Machine-learning estimates, not calculations

dicalcium stannide (100) on a Ca3BiN (100) substrate by ML-estimated r2SCAN+rVV10 -> work of separation (WoS) 1.46 J/m2
gadolinium indate (10-10) on a barium sulfide (100) substrate by ML-estimated r2SCAN+rVV10 -> work of separation (WoS) 1.38 J/m2
Fdd2 Au2O3(100) on Cmc21 Rb2S3(110) by ML-estimated r2SCAN+rVV10 -> work of separation (WoS) 1.15 J/m2
titanium ditelluride (0001) on a trigonal lanthanum oxide (0001) substrate by ML-estimated r2SCAN+rVV10 (remark: this method failed a lab check: work of separation) -> work of separation (WoS) 0.52 J/m2
scandium trialuminide (100) on a rhodium monotelluride (10-10) substrate by ML-estimated r2SCAN+rVV10 -> work of separation (WoS) 1.93 J/m2
ThGe (100) on a terbium vanadate (110) substrate by ML-estimated r2SCAN+rVV10 (remark: this method failed a lab check: work of separation) -> work of separation (WoS) 1.27 J/m2
strontium bismuth tantalate (100) on an InGaP2 (001) [zincblende (100)] substrate by ML-estimated r2SCAN+rVV10 -> work of separation (WoS) 1.44 J/m2
S-terminated Ti2SC (0001) (211 MAX structure)–titanium (0001) interface by ML-estimated r2SCAN+rVV10 (remark: this method has passed no lab check, and failed one on pairs that react) -> interfacial cleavage energy 3.84 J/m2
magnesium (0001) on a zinc (0001) substrate by ML-estimated r2SCAN+rVV10 -> work of separation (WoS) 1.24 J/m2
ditantalum nitride (10-10) on a zirconium monogermanide (010) substrate by ML-estimated r2SCAN+rVV10 -> work of separation (WoS) 3.59 J/m2
tantalum hemicarbide (0001) (anti-CdI2 structure)–vanadium (110) interface by ML-estimated r2SCAN+rVV10 (remark: this method has passed no lab check, and failed one on pairs that react) -> interfacial cleavage energy 5.55 J/m2
Pd(001) on KMgF3(110) (cubic perovskite structure) by ML-estimated r2SCAN+rVV10 (remark: this method failed a lab check: a work of adhesion's change between two substrates) -> interfacial cleavage energy 0.59 J/m2
LaMg3 (110) on a lithium peroxide (11-20) substrate by ML-estimated r2SCAN+rVV10 (remark: this method failed a lab check: work of separation) -> work of separation (WoS) 7.11 J/m2
molybdenum disilicide (101) on an YPt3 (100) substrate by ML-estimated r2SCAN+rVV10 -> work of separation (WoS) 4.54 J/m2
LaPd3 (111) on a cubic germanium telluride (100) substrate by ML-estimated r2SCAN+rVV10 (remark: this method failed a lab check: work of separation) -> work of separation (WoS) 1.81 J/m2
silver aluminate (10-10) on an AlWO4 (20-1) substrate by ML-estimated r2SCAN+rVV10 -> work of separation (WoS) 0.47 J/m2